Q: What does ML-r2SCAN+rVV10 give for P6$_{3}$/mmc AgAlO$_{2}$(10$\bar{1}$0) deposited on R$\bar{3}$m Pt$_{3}$Te$_{4}$(0001) (remark: this method failed a lab check)?
A: The W$_{sep}$ is 0.5 J/m2.